Surrogate-model predictions

When one B atom in place of a host Hf atom directly beside an interstitial F atom in monoclinic HfO2 is calculated with estimated HSE06 (remark: shallow levels aren't counted), the -1/-2 level relative to the VBM is 1.84 eV.